Q: What does an ML model of a dielectric-dependent hybrid + SOC give for β-Al1.5In0.25Ga0.25O3/β-AlGaO3 on β-Al1.25Ga0.75O3(010) (remark: this method failed a lab check)?
A: The VBO (β-Al1.5In0.25Ga0.25O3 − β-AlGaO3) is -0.2 eV.

Q: What does an ML model of a dielectric-dependent hybrid + SOC give for the Ba0.5Pb0.5SnO3–BaSnO3 heterointerface, strained to SrTiO3 (001) (remark: this method failed a lab check)?
A: The VBO (Ba0.5Pb0.5SnO3 − BaSnO3) is 0.8 eV.

Task: estimate the ML model of a dielectric-dependent hybrid + SOC result for the β-(Al0.75Ga0.25)2O3–β-(Al0.75In0.25)2O3 heterointerface, strained to β-Al1.25Ga0.75O3 (010) (remark: this method failed a lab check).
Answer: VBO (β-Al1.5Ga0.5O3 − β-Al1.5In0.5O3) 0.1 eV

Q: What does an ML model of a dielectric-dependent hybrid + SOC give for the SrTiO3–LaAl0.5Y0.5O3 heterointerface, strained to CaZrO3 (001) (remark: this method failed a lab check)?
A: The VBO (SrTiO3 − LaAl0.5Y0.5O3) is 0.4 eV.